Properties predicted by machine learning for possibly hypothetical materials (not calculations):

Within ML-r²SCAN+U, Cu3BiFr2F11 in Cm is found to have a mean electron mass of 9.5 electron masses.
Within ML-r²SCAN with HSE06 band edges, a Si dopant on a vanadium site in VBa2N3 in Cmce (remark: further charges may be stable) is found to have a transition level above valence band (0/-1) of 0.63 eV.
amorphous As17Ge9Se74 was studied in ML-r²SCAN+D3 (remark: a learned potential made the glass), where its estimated gap without tail states equals 1.71 eV.
amorphous Ti0.8B0.2O1.9 on GaN was studied in ML-r²SCAN with hybrid band edges (remark: a learned potential made the glass; this method failed a lab check), where its electron barrier equals 0.82 eV.
Within ML-r²SCAN with HSE06 band edges, N on O's site in LaCuO2 in R-3m (remark: further charges may be stable) is found to have a transition level above valence band (+1/0) of 0.79 eV.
Within ML-DFT-r2SCAN, Ga3Pt2La3 in P-62m is found to have an estimated band gap of 0.00 eV.
Cs3K3Cd8Ag3Sb6As5 in P-1 was studied in ML-r²SCAN+rVV10, where its hole mass equals 0.59 m_e.
P63/mmc Ti(0001) on F-43m TiPtSn(110) was studied in ML-r²SCAN+rVV10 with HSE06 band edges (remark: this method failed a lab check), where its electron barrier equals 0.68 eV.
Within ML-DFT-HSE06, Mo2YbKO8 in C2/c is found to have an estimated band gap of 4.32 eV.
Mo3Fe13Rb9K3O42 in I-4 was studied in ML-r²SCAN+U, where its hole mass equals 12.7 m_e.
Within ML-DFT-r2SCAN, Zn3Ag2O4 in P-3m1 is found to have an energy of formation of -1.04 eV per atom.
A N antisite on the Al site in Al11O15N in P1 was studied in ML-DFT-HSE06 (remark: further charges may be stable), where its transition level above valence band (0/-1) equals 3.11 eV.
Within ML-r²SCAN+rVV10, the (011) surface of In11Sn3Te6 in Cccm is found to have a work function of 4.37 eV.
Within ML-r²SCAN+rVV10, paired Sb-on-Ga and Ga-on-Sb antisites in Ga4Sb3P in P-43m (charge: 0) is found to have an energy to exchange two nearby atoms of 2.09 eV.
Within ML-r²SCAN+rVV10 with HSE06 band edges, the D019 Ti3Al(0001)/tetragonal SrMoO4(001) interface (remark: this method failed a lab check) is found to have an electron barrier of 0.57 eV.
Y3Hf11MgZrN13 in P321 was studied in ML-DFT-r2SCAN, where its energy of formation equals -1.74 eV per atom.
A N dopant on an O site in AlAgO2 in R-3m was studied in ML-DFT-HSE06 (remark: further charges may be stable), where its transition level above valence band (0/-1) equals 0.97 eV.
The (111) surface of Rh3ZrB in Pm-3m was studied in ML-r²SCAN+rVV10, where its surface energy equals 2.52 J/m².
Within ML-DFT-r2SCAN, the (312) surface of Sc2AgZn in P4/mmm is found to have a work function of 3.47 eV.
Within ML-DFT-HSE06, a Te self-interstitial in Al2NiAgTe4 in I-42m (remark: further charges may be stable) is found to have a transition level above valence band (+1/0) of 0.34 eV.
Within ML-DFT-r2SCAN, paired B-on-Mn and Mn-on-B antisites in FeMnB in Cmcm (charge: 0) is found to have an energy to exchange two nearby atoms of 3.93 eV.
hexagonal Pt2Ge(10-11) on top of cubic TiC(100) was studied in ML-r²SCAN+rVV10 (remark: this method failed a lab check), where its work of separation equals 2.67 J/m².
Within ML-DFT-HSE06, the (101) surface of TmO2H2Cl in P21/m (from the bulk band edges) (remark: 4f levels left out) is found to have an ionization potential of 7.96 eV.
Within ML-HSE06 with spin–orbit coupling, the junction between In0.125Ga0.875As0.625Sb0.375 and AlAs0.375Sb0.625 on GaSb(001) (remark: this method failed a lab check) is found to have an electron barrier from the first layer into the second of 0.80 eV.